Surrogate-model predictions (not first-principles results)

bilayer Bi2BrSe4 by ML-r2SCAN+rVV10 (remark: this method failed a lab check) => ideal work of separation 0.312 J/m²